Estimates from a network trained on simulations for materials that may not exist (not calculations).

formula	theory	remark	result
Si-Al-Y-O glass (cation ratio Si:Al:Y = 58:24:18)	ML-DFT-HSE06	a learned potential made the glass	estimated gap with tail states 5.80 eV
Al-Sr-Ta-O glass (cation ratio Al:Sr:Ta = 73:20:7)	ML-DFT-r2SCAN	a learned potential made the glass	estimated gap with tail states 4.11 eV
silicon-tellurium-selenium glass (19 at.% Si, 73 at.% Te and 8 at.% Se)	ML-DFT-HSE06	a learned potential made the glass	estimated gap without tail states 1.53 eV
amorphous Ge72Pd15Ta13 oxide	ML-DFT-HSE06	a learned potential made the glass	estimated gap with tail states 4.48 eV
Si30.9Sc7.2O40.2N21.6 glass	ML-DFT-HSE06	a learned potential made the glass	estimated gap with tail states 4.27 eV
germanium-silicon-selenium glass (57 at.% Ge, 15 at.% Si and 28 at.% Se)	ML-DFT-HSE06	a learned potential made the glass	estimated gap without tail states 1.65 eV
germanium-silicon-arsenic-tellurium-selenium glass (8 at.% Ge, 9 at.% Si, 38 at.% As, 40 at.% Te and 5 at.% Se)	ML-DFT-HSE06	a learned potential made the glass	estimated gap without tail states 1.54 eV
amorphous Ti57Sb43 oxide	ML-DFT-r2SCAN	a learned potential made the glass	estimated gap with tail states 2.73 eV
amorphous As86Sc14 oxide	ML-DFT-r2SCAN	a learned potential made the glass	estimated gap with tail states 3.37 eV
scandium-germanium-tellurium-sulfur glass (19 at.% Sc, 18 at.% Ge, 24 at.% Te and 39 at.% S)	ML-r2SCAN+D3	a learned potential made the glass	estimated gap without tail states 1.61 eV
amorphous As64Ga3Se21Te12	ML-DFT-HSE06	a learned potential made the glass	estimated gap without tail states 1.67 eV
amorphous S10Ga3Te87	ML-r2SCAN+D3	a learned potential made the glass	estimated gap without tail states 0.86 eV
amorphous Ge13S24Si50Sb13	ML-DFT-HSE06	a learned potential made the glass	estimated gap without tail states 1.79 eV
arsenic-antimony-selenium glass (28 at.% As, 12 at.% Sb and 60 at.% Se)	ML-r2SCAN+D3	a learned potential made the glass	estimated gap without tail states 1.60 eV
amorphous Ge8Sb10Te82	ML-DFT-HSE06	a learned potential made the glass	estimated gap without tail states 1.14 eV
amorphous Si66Al25Sc9 oxynitride with 40% N	ML-DFT-HSE06	a learned potential made the glass	estimated gap with tail states 4.17 eV
gallium-silicon-sulfur glass (6 at.% Ga, 20 at.% Si and 74 at.% S)	ML-r2SCAN+D3	a learned potential made the glass	estimated gap without tail states 2.52 eV
Ca-Al-Si-O glass (cation ratio Ca:Al:Si = 46:42:12)	ML-DFT-r2SCAN	a learned potential made the glass	estimated gap with tail states 3.99 eV
silicon-arsenic-sulfur glass (13 at.% Si, 8 at.% As and 79 at.% S)	ML-r2SCAN+D3	a learned potential made the glass	estimated gap without tail states 2.52 eV
arsenic-antimony-selenium glass (19 at.% As, 17 at.% Sb and 64 at.% Se)	ML-DFT-HSE06	a learned potential made the glass	estimated gap without tail states 1.87 eV
arsenic-antimony-tellurium glass (39 at.% As, 17 at.% Sb and 44 at.% Te)	ML-DFT-HSE06	a learned potential made the glass	estimated gap without tail states 1.29 eV
germanium-silicon-selenium glass (26 at.% Ge, 6 at.% Si and 68 at.% Se)	ML-DFT-HSE06	a learned potential made the glass	estimated gap without tail states 2.34 eV
amorphous Si90Y10 oxynitride with 20% N	ML-DFT-HSE06	a learned potential made the glass	estimated gap with tail states 4.79 eV
Ta12.9Si11.2Y10.8O53.4N11.7 glass	ML-DFT-HSE06	a learned potential made the glass	estimated gap with tail states 4.04 eV
germanium-tellurium-selenium glass (31 at.% Ge, 62 at.% Te and 7 at.% Se)	ML-DFT-HSE06	a learned potential made the glass	estimated gap without tail states 1.28 eV
amorphous Ta97La3 oxynitride with 19% N	ML-DFT-HSE06	a learned potential made the glass	estimated gap with tail states 3.54 eV
germanium-tellurium-selenium glass (24 at.% Ge, 69 at.% Te and 7 at.% Se)	ML-DFT-HSE06	a learned potential made the glass	estimated gap without tail states 1.31 eV
amorphous Ge19Ga21Te60	ML-r2SCAN+D3	a learned potential made the glass	estimated gap without tail states 1.09 eV
amorphous As87Y13 oxynitride with 22% N	ML-DFT-r2SCAN	a learned potential made the glass	estimated gap with tail states 2.68 eV
La-Si-O glass (cation ratio La:Si = 53:47)	ML-DFT-HSE06	a learned potential made the glass	estimated gap with tail states 5.66 eV
La-Si-O glass (cation ratio La:Si = 61:39)	ML-DFT-r2SCAN	a learned potential made the glass	estimated gap with tail states 4.41 eV
amorphous Ge25As11Sb13Se51	ML-r2SCAN+D3	a learned potential made the glass	estimated gap without tail states 1.47 eV